Rough figures, taken from calculations and perturbed at random.

Estimated binding energy of the complex (neutral defects, positive if bound) for an oxygen interstitial neighboring a magnesium atom occupying a zinc lattice site (O_i–Mg_Zn) in InGaZnO4 (P2/m, no. 10, an ordered alloy) (approximate HSE06 hybrid DFT): 0.12 eV.
The entry for the Si0.5Ge0.5/amorphous Ti0.33(Si,Ge)0.67 interface (sample 4) with S in place of Si at site 1 of layer 4 (neighboring atoms: 1 Ge and 3 Si) records the approximate r²SCAN (VASP, relaxed, k points: 4) change in electron barrier height (ΔΦB,n) as about -0.23 eV.
For a system consisting of NaCl-type KI(100) on a cubic perovskite RbGeI3(110) substrate, the approximate r²SCAN+rVV10 with HSE06 band edges valence band offset Ev(KI) − Ev(RbGeI3) is about -1.68 eV.
In the approximate r2SCAN meta-GGA description of V_Ru-mediated Pd_Ru diffusion in hcp Ru, the formation energy ΔEf per vacancy is 2.87 eV.
